# Approximate values from a learned model for possibly hypothetical materials (not first-principles results)

AuSi3 on amorphous Al2O3; ML-DFT-r2SCAN (remark: a learned potential made the glass; this method failed a lab check); effective work function: 4.11 eV